- a-Ge39As17Se44: ML-r2SCAN with HSE06's shift (remark: a learned potential made the glass; this method failed a lab check) estimated Tauc gap energy ET 0.95 eV